Estimates, from a fitted model

Columns: ML-estimated band gap [electron volts]; ML-estimated total thermal conductivity [W/mK]
Sr3Bi1.06Br0.194N0.776O0.05 = 0.92 0.96
La0.96Ce0.04Cl3 = 6.27 1.24
CsMn2Cl5 = 5.03 0.95
LuSiS3 = 2.93 2.88
EuCu2.1Sr0.9Fe4O12 = 0.47 4.23
Nd2VNiO6 = 0.70 2.26
In0.1B0.9N = 4.39 18.7
TbCsZnTe0.9S2.1 = 2.48 0.94
SrDy3SnS12Rh3 = 1.15 1.25
Cd3Se2O (Cc, No. 9) = 1.43 2.97
Eu3Ge2O8F = 3.31 3.67
BaSr4Os3SO10 = 0.39 1.88
KCaAsO4 = 5.43 2.85
Cs19Hg7H19C4S19N4 = 2.65 0.460
Li3Na(MoO4)2 = 4.45 2.57
Gd0.34Nd0.66ScO3 = 5.62 2.29
AgInMg2S4 (I-42m, No. 121) = 2.77 2.00
Pb2.57Sn0.43O4 = 2.52 1.12
K2BaCr2O8 = 2.70 1.81
SrAs2 = 0.90 1.23
ScCdInSe4 = 1.71 1.40
Ba13Sn8Ge6As22 = 0.61 1.13
CsInSn1.6Si0.4Se6 = 1.98 0.485
EuCoO3 (R-3c, No. 167) = 1.16 6.0